Estimates from a network trained on simulations for possibly hypothetical materials

We ran ML-DFT (r2SCAN) on Zn9SrLa2 (R-3m) and found that its ħω of the lowest plasmon is 11.8 eV.

When ScNiTi (I4mm) is calculated with ML-DFT (r2SCAN), the ħω of the lowest plasmon is 13.9 eV.

When MgNb4Se2S (P-6m2) is calculated with ML-DFT (r2SCAN), the ħω of the lowest plasmon is 20.7 eV.

We ran ML-r2SCAN+rVV10 on Pt3SnY8Te4 (R-3m) and found that its ħω of the lowest plasmon is 14.2 eV.

We ran ML-r2SCAN+rVV10 on CdTe2 (P-3m1) and found that its ħω of the lowest plasmon is 13.0 eV.

We ran ML-DFT (r2SCAN) on Ag2AlMg5La7Sr (P4mm) and found that its ħω of the lowest plasmon is 10.5 eV.

We ran ML-r2SCAN+rVV10 on Sc5IrSe4 (Cm) and found that its ħω of the lowest plasmon is 17.2 eV.

We ran ML-DFT (r2SCAN) on Pt2AlZrMg (I-4m2) and found that its ħω of the lowest plasmon is 14.7 eV.